Machine-learning estimates, not calculations

| formula | symmetry | case | functional | remark | result |
|---|---|---|---|---|---|
| HfZrO4 | Pc | Ta_Zr-Na_i pair, an ordered alloy | estimated HSE06 | shallow levels aren't counted | transition level for 0/-2 relative to the VBM 4.98 eV |
| BN | F-43m | complex of sulfur on the nitrogen site and the vanadium interstitial | surrogate HSE06 | shallow levels aren't counted | transition level below conduction band (+4/+3) 5.21 eV |
| monoclinic HfO2 | - | nearest-neighbour pair of substitutional As on the Hf site and the Lu-on-Hf substitution | estimated HSE06 | - | fixed-charge binding energy (q = -2) -0.04 eV |
| α-quartz SiO2 | - | Ge on Si's site next to P on Si's site | ML-estimated HSE06 | shallow levels aren't counted | +1/-1 charge-state transition energy above the VBM 5.52 eV |